Learned estimates of DFT results for known or invented materials (not first-principles results).

According to ML-r2SCAN+rVV10, BaYBi2 (space group R-3m) has a K_0 of 40.5 GPa.